Compound & Symmetry & Theory & Universal anisotropic index \\
\hline
Cd1 Pt2 Sn1 Sr1 & No. 62 & ML-r2SCAN meta-GGA & 1.03 \\
Ba1 Ge1 Mn2 Si1 & No. 107 & ML-r2SCAN meta-GGA & 0.33 \\
Mg1 O8 Sc2 Sn2 & No. 5 & ML-r²SCAN+U & 0.270 \\
Rh6 Sn1 Y1 & No. 123 & ML-r2SCAN meta-GGA & 0.55 \\
BaSrPt4 & I4/m & ML-r2SCAN meta-GGA & 0.215 \\
Ag2 S1 Se2 Sn1 & No. 36 & ML-r²SCAN+rVV10 & 0.49 \\
BaPtZn3 & Cmcm & ML-r2SCAN meta-GGA & 2.00 \\
Ca2 In1 Rh3 & No. 166 & ML-r2SCAN meta-GGA & 0.40 \\
Au3 In1 Y2 & No. 69 & ML-r2SCAN meta-GGA & 0.53 \\
Ti6 Zn5 & No. 71 & ML-r2SCAN meta-GGA & 2.34 \\
Br2 Cu2 S1 Th1 & No. 12 & ML-r2SCAN meta-GGA & 2.38 \\
Co1 Ir4 La2 P3 & No. 115 & ML-r2SCAN meta-GGA & 0.093 \\
Hf1 La1 S5 Y1 & No. 2 & ML-r²SCAN+rVV10 & 0.47 \\
Co3 Mn4 Sb4 & No. 2 & ML-r2SCAN meta-GGA & 0.51 \\
B1 Ge2 La2 Ru2 & No. 12 & ML-r2SCAN meta-GGA & 0.97 \\
C3 Ti1 W1 & No. 63 & ML-r2SCAN meta-GGA & 0.245 \\
Ba1 Cu3 Sr1 & No. 12 & ML-r²SCAN+rVV10 & 0.86 \\
Al1 Ca12 Cu6 & No. 204 & ML-r2SCAN meta-GGA & 0.156 \\
La6 Pd1 Pt2 Ru1 & No. 146 & ML-r2SCAN meta-GGA & 0.31 \\
Al1 B1 & No. 63 & ML-r2SCAN meta-GGA & 1.99 \\
Bi1 Mo1 O6 Y1 & No. 163 & ML-r2SCAN meta-GGA & 0.69 \\
Ba1 Cu3 Si4 Sr1 Ti1 & No. 115 & ML-r2SCAN meta-GGA & 0.279 \\
La6ScCr2B21 & R3m & ML-r2SCAN meta-GGA & 0.094 \\
Ag3 Sn1 Sr4 & No. 25 & ML-r2SCAN meta-GGA & 0.46 \\
Pd6 V1 W1 & No. 25 & ML-r2SCAN meta-GGA & 0.54 \\
Ca8 Ge1 In2 Ni3 Zn4 & No. 194 & ML-r2SCAN meta-GGA & 0.123 \\
Ba1 Ca3 Ga2 Sr2 & No. 6 & ML-r2SCAN meta-GGA & 1.08 \\
Hf16V5C5O6 & P1 & ML-r2SCAN meta-GGA & 0.105 \\
Br18 Fe7 & No. 154 & ML-r²SCAN+U & 0.65 \\
In4 La1 Ni1 & No. 63 & ML-r2SCAN meta-GGA & 0.273 \\
Ni4AgSb3O12 & Im-3m & ML-r2SCAN meta-GGA & 0.055 \\
Co4 Hf1 Sn6 & No. 121 & ML-r2SCAN meta-GGA & 0.51 \\